Approximate values from a learned model for materials that may not exist (not simulated directly)

With an ML model of a dielectric-dependent hybrid+SOC, we obtain for the β-Ga0.5Al1.5O3/β-Ga0.75Al1.25O3 heterojunction grown on β-Al1.25In0.25Ga0.5O3(−201) (remark: this method failed a lab check) a valence band lineup (first layer measured from the second layer) of -0.09 eV.
With an ML model of a dielectric-dependent hybrid+SOC, we obtain for SrTiO3/Sr0.5Pb0.5TiO3 on KTaO3(001) (remark: this method failed a lab check) a valence band lineup (first layer measured from the second layer) of -0.69 eV.
Calculations on the SrTi0.75Sn0.25O3/NaSbO3 heterojunction grown on SrTiO3(001) with an ML model of a dielectric-dependent hybrid+SOC (remark: this method failed a lab check) yield a valence band lineup (first layer measured from the second layer) of 0.81 eV.
With an ML model of a dielectric-dependent hybrid+SOC, we obtain for CaZrO3/NaNbO3 on SrTiO3(001) (remark: this method failed a lab check) a valence band lineup (first layer measured from the second layer) of -0.28 eV.